Q: What does ML-hybrid DFT (HSE06) give for H in an interstitial position in PbTiO3 (PTO) (P4mm, #99) (remark: further charges may be stable)?
A: The acceptor level (−/0) above E_v is 3.08 eV.

Q: What does ML-DFT (r2SCAN) give for Ta2O3(ThO3)2 (C2/m)?
A: The high-frequency dielectric constant is 4.75.

Q: What does ML-hybrid DFT (HSE06) give for a S-for-P substitution in LiBeP (P4/nmm, #129) (remark: further charges may be stable)?
A: The donor level (0/+) above E_v is 1.79 eV.

Q: What does ML-HSE06 + SOC give for In0.3125Ga0.6875As0.125Sb0.875/In0.5625Ga0.4375As0.75Sb0.25 on CdSe(110) (remark: this method failed a lab check)?
A: The valence band step from In0.5625Ga0.4375As0.75Sb0.25 to In0.3125Ga0.6875As0.125Sb0.875 is 0.37 eV.

Q: What does ML-r2SCAN+rVV10 give for a-Ta0.75Sc0.16Ga0.09O2.25 (remark: a learned potential made the glass)?
A: The formation energy is -3.07 eV/atom.

Q: What does ML-hybrid DFT (HSE06) give for CaZn2O2Cl2 (P-1, #2)?
A: The high-frequency dielectric constant is 3.07.

Task: estimate the ML-DFT (r2SCAN) result for ZnMn4S5 (R-3m).
Answer: bulk modulus K 84 GPa

Q: What does ML-HSE06+D3 give for NaAlAg3 (Pnma)?
A: The predicted E_gap is 0.00 eV.

Q: What does ML-r2SCAN+rVV10 give for Ra2TaSiSe6 (P-42c, #112)?
A: The conduction-band effective mass is 1.25 mₑ.

Q: What does ML-HSE06 + SOC give for Si0.375Ge0.625/AlP on GaP(001) (remark: this method failed a lab check)?
A: The valence band step from AlP to Si0.375Ge0.625 is 1.54 eV.

Q: What does ML-DFT (r2SCAN) give for the dilute limit of Ge doping in V (vanadium) (I-43m, #217)?
A: The solution enthalpy referenced to the pure solute element is -1.46 eV.

Task: estimate the ML-HSE06 + SOC result for the Al0.8125Ga0.1875P/GaP0.5Sb0.5 heterojunction grown on AlP(001) (remark: this method failed a lab check).
Answer: valence band step from GaP0.5Sb0.5 to Al0.8125Ga0.1875P -1.59 eV